Rough figures, taken from calculations and perturbed at random

Formula, Case, Theory, Remark, Binding energy of the complex (isolated defects minus complex) for La(Hf)′ + F(i)′ → (La(Hf)-F(i))′′ [eV]
monoclinic hafnium dioxide, complex formed by a fluorine interstitial defect and a substitutional lanthanum impurity at the hafnium site, approximate HSE06, F_i can rearrange into a lower defect, 0.94